Q: What does ML-r2SCAN+rVV10 with HSE06 band edges give for Cmcm CaSO$_{4}$(010) on P6$_{3}$/mmc ScAl$_{3}$C$_{3}$(10$\bar{1}$0)?
A: The valence band offset (film relative to the substrate) is -5.02 eV.

Task: estimate the ML-r2SCAN+rVV10 with HSE06 band edges result for a K2PtCl4(201)/ZnO(10-10) junction.
Answer: valence band offset (film relative to the substrate) -0.20 eV

Task: estimate the ML-r2SCAN+rVV10 with HSE06 band edges result for I$\bar{4}$ ZnAl$_{2}$Se$_{4}$(001) on P$\bar{4}$m2 InGaAs$_{2}$(100) [zincblende (110)], fit 2.
Answer: valence band offset (film relative to the substrate) -1.11 eV

Task: estimate the ML-r2SCAN+rVV10 with HSE06 band edges result for Fm-3m NaF(100) on Cmc21 Al4CO4(110).
Answer: valence band offset (film relative to the substrate) -3.35 eV

Task: estimate the ML-r2SCAN+rVV10 with HSE06 band edges result for Pnma CaTiO$_{3}$(100) on I$\bar{4}$2d CuGaS$_{2}$(101), fit 2.
Answer: valence band offset (film relative to the substrate) -2.71 eV

Task: estimate the ML-r2SCAN+rVV10 with HSE06 band edges result for Cmce BaSiN$_{2}$(010) on P$\bar{4}$m2 Si$_{3}$Ge(112) [diamond structure (110)].
Answer: valence band offset (film relative to the substrate) -0.21 eV

Task: estimate the ML-r2SCAN+rVV10 with HSE06 band edges result for P4/mbm KAlF$_{4}$(001) on Pm$\bar{3}$m Ca$_{3}$BiN(110).
Answer: valence band offset (film relative to the substrate) -7.25 eV

Q: What does ML-r2SCAN+rVV10 with HSE06 band edges give for I4/mmm Sr$_{2}$TiO$_{4}$(001) on P$\bar{4}$m2 InGaP$_{2}$(001) [zincblende (100)]?
A: The valence band offset (film relative to the substrate) is -2.57 eV.

Q: What does ML-r2SCAN+rVV10 with HSE06 band edges give for Fm$\bar{3}$m SrF$_{2}$(111) on I4/mcm SrS$_{2}$(112), fit 2?
A: The valence band offset (film relative to the substrate) is -5.54 eV.

Q: What does ML-r2SCAN+rVV10 with HSE06 band edges give for P$\bar{4}$m2 AlGaAs$_{2}$(100) [zincblende (110)] on Fm$\bar{3}$m PbS(100)?
A: The valence band offset (film relative to the substrate) is 0.12 eV.

Q: What does ML-r2SCAN+rVV10 with HSE06 band edges give for Pm$\bar{3}$m KHgF$_{3}$(110) on Fm$\bar{3}$m CeO$_{2}$(110)?
A: The valence band offset (film relative to the substrate) is 0.33 eV.

Task: estimate the ML-r2SCAN+rVV10 with HSE06 band edges result for F$\bar{4}$3m GaN(110) on C2/m Lu$_{2}$Si$_{2}$O$_{7}$(110).
Answer: valence band offset (film relative to the substrate) 1.88 eV

Q: What does ML-r2SCAN+rVV10 with HSE06 band edges give for Cmcm TlI(001) on I-42d CuGaSe2(110)?
A: The valence band offset (film relative to the substrate) is -0.94 eV.

Task: estimate the ML-r2SCAN+rVV10 with HSE06 band edges result for I4$_{1}$/a CaWO$_{4}$(001) on P4$_{2}$/mmc PtS(001), fit 2.
Answer: valence band offset (film relative to the substrate) -2.87 eV

Q: What does ML-r2SCAN+rVV10 with HSE06 band edges give for P4/nmm CaHBr(001) on P4/nmm SnO(001)?
A: The valence band offset (film relative to the substrate) is -3.05 eV.

Task: estimate the ML-r2SCAN+rVV10 with HSE06 band edges result for Fm$\bar{3}$m RbF(100) on I$\bar{4}$ Cu$_{2}$ZnSnS$_{4}$(100).
Answer: valence band offset (film relative to the substrate) -0.99 eV

Q: What does ML-r2SCAN+rVV10 with HSE06 band edges give for P$\bar{3}$m1 MgBr$_{2}$(0001) on P6$_{3}$/m Ba$_{4}$Ta$_{2}$O$_{9}$(10$\bar{1}$0), fit 2?
A: The valence band offset (film relative to the substrate) is -3.10 eV.

Task: estimate the ML-r2SCAN+rVV10 with HSE06 band edges result for F$\bar{4}$3m BN(110) on I$\bar{4}$2d CuBS$_{2}$(103).
Answer: valence band offset (film relative to the substrate) -1.92 eV

Q: What does ML-r2SCAN+rVV10 with HSE06 band edges give for Immm Sr2PdO3(001) on Pm-3m RbCaF3(100), fit 2?
A: The valence band offset (film relative to the substrate) is 4.58 eV.

Task: estimate the ML-r2SCAN+rVV10 with HSE06 band edges result for P$\bar{3}$m1 SrMg$_{2}$Bi$_{2}$(0001) on Pnma Ba$_{3}$GeO(010).
Answer: valence band offset (film relative to the substrate) -0.21 eV

Q: What does ML-r2SCAN+rVV10 with HSE06 band edges give for Fm$\bar{3}$m Ar(110) on I4/mmm Ca$_{2}$ZnN$_{2}$(001)?
A: The valence band offset (film relative to the substrate) is -7.25 eV.

Q: What does ML-r2SCAN+rVV10 with HSE06 band edges give for F-43m GaP(110) on P-3m1 CaZn2P2(0001)?
A: The valence band offset (film relative to the substrate) is -0.38 eV.

Q: What does ML-r2SCAN+rVV10 with HSE06 band edges give for P-3m1 HfS2(0001) on Cmce Bi2TeO6(010)?
A: The valence band offset (film relative to the substrate) is 0.90 eV.

Q: What does ML-r2SCAN+rVV10 with HSE06 band edges give for P2/c Lu$_{2}$WO$_{6}$(001) on Fd$\bar{3}$m C(100)?
A: The valence band offset (film relative to the substrate) is -2.84 eV.

Task: estimate the ML-r2SCAN+rVV10 with HSE06 band edges result for Fm-3m PbSe(100) on I4/mcm Ba3TiS5(001).
Answer: valence band offset (film relative to the substrate) 0.50 eV

Q: What does ML-r2SCAN+rVV10 with HSE06 band edges give for I$\bar{4}$ ZnAl$_{2}$Te$_{4}$(100) on Pnma Sb$_{2}$S$_{3}$(100)?
A: The valence band offset (film relative to the substrate) is -0.35 eV.

Task: estimate the ML-r2SCAN+rVV10 with HSE06 band edges result for P63mc BeO(11-20) on Ibam SiS2(010).
Answer: valence band offset (film relative to the substrate) -1.61 eV

Q: What does ML-r2SCAN+rVV10 with HSE06 band edges give for P2$_{1}$/c LaTaO$_{4}$(001) on Fm$\bar{3}$m K$_{2}$O(110)?
A: The valence band offset (film relative to the substrate) is -1.53 eV.

Q: What does ML-r2SCAN+rVV10 with HSE06 band edges give for P4$_{1}$2$_{1}$2 TeO$_{2}$(101) on Fd$\bar{3}$m Ge(110)?
A: The valence band offset (film relative to the substrate) is -2.80 eV.

Q: What does ML-r2SCAN+rVV10 with HSE06 band edges give for I$\bar{4}$2d AgGaS$_{2}$(101) on Fd$\bar{3}$m ZnGa$_{2}$O$_{4}$(100)?
A: The valence band offset (film relative to the substrate) is 2.53 eV.

Task: estimate the ML-r2SCAN+rVV10 with HSE06 band edges result for R3c BiAlO$_{3}$(11$\bar{2}$0) on R$\bar{3}$m B(01$\bar{1}$2).
Answer: valence band offset (film relative to the substrate) -3.00 eV

Q: What does ML-r2SCAN+rVV10 with HSE06 band edges give for R-3c Al2O3(01-12) on Pm-3m BaSnO3(100)?
A: The valence band offset (film relative to the substrate) is -0.24 eV.